Surrogate-model predictions

estimated r²SCAN+rVV10 gives Cu(110) on a TaNi₃(010) substrate a W_sep of 4.09 J/m2.